Estimates for ideal, clean interfaces

Calculations on Fm-3m TaN(100) on Im-3m Cr(111) with ML-estimated r2SCAN+rVV10 yield a work of separation of 2.7 J/m².